Approximate values: calculated results with some random noise added.

This section concerns the nitrogen–silicon complex (NC–SiC) in cubic diamond (carbon), whose (+1/0) CTL above the VBM in approximate r²SCAN is about 2.74 eV.
For carbon occupying germanium or silicon sites at the interface of silicon grown on (001)-oriented Si₀.₇₅Ge₀.₂₅ (at a coverage of 1.66 × 10¹⁴ atoms cm⁻²) (remark: the alloy is an ordered stand-in), we find the approximate HSE06 E(solute in Si) − E(solute in Si₀.₇₅Ge₀.₂₅) to be about -0.04 eV.
Applied to 1L-WTeSe/1L-PtTe₂, approximate r2SCAN+rVV10 with HSE06 band edges gives the conduction band offset (top layer relative to the bottom layer) as 0.1 eV.
[approximate HSE06] The maximum E_saddle among steps that move the dopant for migration of the Sn(Ga)–V(Ga) pair in zinc-blende gallium(III) arsenide (F-43m, cubic, charge state -2) is 1.6 eV.
The approximate HSE06 value of the metastable (-1/-2) CTL above the VBM for the gallium–fluorine complex (Ga(Zr)–Fᵢ) in monoclinic zirconium dioxide (P2₁/c, monoclinic) is about 1.74 eV.
Entry for the fluorine–silicon complex (FO–SiHf) in hafnon (hafnium orthosilicate): approximate r²SCAN ΔE relative to the closest pair (lowest found, q = +1, d = 4.04 Å) = about 0.9 eV.
Question: For 1L-HfS₂/1L-SiH (remark: this method failed a lab check: barrier for holes), what is the valence band offset (bottom layer relative to the top layer) in approximate r2SCAN+rVV10 with HSE06 band edges? Answer: about 1.26 eV.
For a PdGa/Si(110) Schottky contact (remark: this method failed its lab check), the approximate r2SCAN with HSE06 band edges n-SBH is 0.73 eV.
Approximate r²SCAN (-2/-3) CTL above the VBM for the titanium–yttrium complex (TiHf–YHf) in monoclinic hafnia (P2₁/c, monoclinic): 4.6 eV.
Result for the magnesium–gallium complex (Mg(Ga)–Gaᵢ) in beta-gallium(III) oxide (C2/m, monoclinic), approximate HSE06 level, E_bind (isolated defects minus complex) for neutral defects: about 4.2 eV.
Checked the approximate HSE06+SOC valence band offset (first layer relative to the second layer) for the InAs/AlAs₀.₁₂₅Sb₀.₈₇₅ heterojunction, coherently strained to (001)-oriented InAs and got about -0.14 eV.
Approximate HSE06 puts the ΔE_seg (Si₀.₅Ge₀.₅ bulk → interface) for Al incorporated on Ge or Si sites at the boundary between the Si₀.₅Ge₀.₅ layer and the underlying Si(110) (at a coverage of 1.19 × 10¹⁴ atoms cm⁻²) (remark: the alloy is an ordered stand-in) at 0.02 eV.
Based on approximate r2SCAN+rVV10 with HSE06 band edges, the valence band offset (film relative to the substrate) for R-3m MgAl2Se4(0001) on Pnma YF3(101) is estimated at 5.38 eV.
When the aluminum–carbon complex (AlHf–CO) in ordered Hf₀.₅Zr₀.₅O₂ (Pc, monoclinic, long-range-ordered alloy) is treated with approximate HSE06, the E_bind (isolated defects minus complex) for Fermi level at the conduction band minimum is about 0.1 eV.
Here the ideal work of separation for F-43m BP(111)B on P63/mmc WSe2(0001) is given by approximate r2SCAN+rVV10 as 0.3 J/m2.
For reference, the approximate HSE06 E_bind (isolated defects minus complex) for neutral defects for the lanthanum–oxygen complex (LaCa–OF) in fluorite calcium fluoride is 5.5 eV.
